Predictions of a model fitted to DFT for known or invented materials.

With ML-r²SCAN, we obtain for cubic RhLi$_{2}$ (Fm-3m) a reflectivity at 450 nm of 61.9 %.
Calculations on Ca4LaAu5 (P4/mmm) with ML-r²SCAN yield a reflectivity at 450 nm of 33.9 %.
Calculations on orthorhombic BiSn$_{3}$Ga$_{12}$ (Ibam) with ML-r²SCAN yield a reflectivity at 450 nm of 84.9 %.
Calculations on orthorhombic InAgLa$_{2}$ (Pmm2) with ML-r²SCAN yield a reflectivity at 450 nm of 54.7 %.
Calculations on cubic Zn$_{2}$ScCa (Fm-3m) with ML-r²SCAN yield a reflectivity at 450 nm of 45.7 %.
With ML-r²SCAN, we obtain for monoclinic Cu$_{3}$W (P2$_{1}$) a reflectivity at 450 nm of 56.2 %.
Calculations on tetragonal Al$_{2}$PdMg$_{2}$ (I4$_{1}$/amd) with ML-r²SCAN yield a reflectivity at 450 nm of 68.7 %.
Calculations on tetragonal Mg$_{2}$Ni$_{9}$Sc (P4/mmm) with ML-r²SCAN yield a reflectivity at 450 nm of 58.4 %.
Calculations on rhombohedral Rh$_{2}$Sr$_{3}$ (R-3) with ML-r²SCAN yield a reflectivity at 450 nm of 46.6 %.
With ML-r²SCAN, we obtain for tetragonal Al$_{2}$Ni$_{2}$Ca (P4/nmm) a reflectivity at 450 nm of 58.8 %.
With ML-r²SCAN, we obtain for hexagonal GaRuThH$_{2}$ (P6$_{3}$/mmc) a reflectivity at 450 nm of 49.3 %.
With ML-r²SCAN, we obtain for Zr4Ta3Fe5Ge5 (Amm2) a reflectivity at 450 nm of 49.0 %.
Calculations on orthorhombic Cu$_{10}$Zn$_{11}$Y$_{3}$Si$_{6}$ (Immm) with ML-r²SCAN yield a reflectivity at 450 nm of 55.4 %.
With ML-r²SCAN, we obtain for cubic Au$_{4}$Pd$_{6}$Sn$_{6}$Cu$_{5}$In$_{15}$La$_{9}$ (P-43m) a reflectivity at 450 nm of 52.3 %.
With ML-r²SCAN, we obtain for rhombohedral GeScAu$_{4}$Ca$_{2}$ (R-3m) a reflectivity at 450 nm of 53.3 %.
With ML-r²SCAN, we obtain for tetragonal Sr$_{2}$La$_{5}$B$_{2}$Sn (P4/mbm) a reflectivity at 450 nm of 46.5 %.